formula	theory	mass density [g/cc]
amorphous As9Ge22Te43Se26	an ML model of a learned potential	4.86
amorphous Ge39Se41Te20	an ML model of a learned potential	4.65
Si0.7Mg0.3O0.868N0.555 glass	an ML model of a learned potential	2.73
57.3Y2O3·24.5Al2O3·18.2SiO2 glass	an ML model of a learned potential	4.38
68.3Nb2O5·24Ta2O5·7.7SiO2 glass	an ML model of a learned potential	4.79
Lu21As31Se48 glass	an ML model of a learned potential	4.88
25.4La2O3·23.9Ta2O5·35.8SrO·14.9SiO2 glass	an ML model of a learned potential	5.98
81.1SiO2·10.8MgO·4.3Sc2O3·3.8Ta2O5 glass	an ML model of a learned potential	2.72
Ga21S79 glass	an ML model of a learned potential	2.53
50.4Al2O3·37.6MgO·12SiO2 glass	an ML model of a learned potential	2.83
La0.64Si0.27Ti0.09O0.893N0.525 glass	an ML model of a learned potential	5.37
Ge3Sb8S89 glass	an ML model of a learned potential	2.41
Si0.89Y0.11O1.228N0.478 glass	an ML model of a learned potential	2.83
32.8Al2O3·50.7MgO·16.4Sc2O3 glass	an ML model of a learned potential	3.15
Sn14Ga5Te53Se28 glass	an ML model of a learned potential	5.33
55MgO·45SiO2 glass	an ML model of a learned potential	2.67
90.7SiO2·9.3La2O3 glass	an ML model of a learned potential	2.89
amorphous Si89Y8Al3 oxide	an ML model of a learned potential	2.39
amorphous Ti54La40Si6 oxide	an ML model of a learned potential	5.12
78La2O3·22Al2O3 glass	an ML model of a learned potential	5.52
Ga18Ge15Te67 glass	an ML model of a learned potential	5.27
Ge34As15Te21Se30 glass	an ML model of a learned potential	4.75
Ge17As44Te14Se25 glass	an ML model of a learned potential	4.63
amorphous Si70Ti30 oxide	an ML model of a learned potential	2.53
amorphous As71Y29 oxynitride with 27% N	an ML model of a learned potential	4.53
72.6SiO2·17.8Sc2O3·9.6Y2O3 glass	an ML model of a learned potential	3.09
amorphous Al12As4Te84	an ML model of a learned potential	5.44
Ta0.4Si0.4Ti0.2O1.977N0.149 glass	an ML model of a learned potential	4.54
GeO1.479N0.347 glass	an ML model of a learned potential	3.58
82.4MgO·17.6Al2O3 glass	an ML model of a learned potential	2.91
Ge22Sb11S67 glass	an ML model of a learned potential	2.84
Ga11As13Te76 glass	an ML model of a learned potential	5.52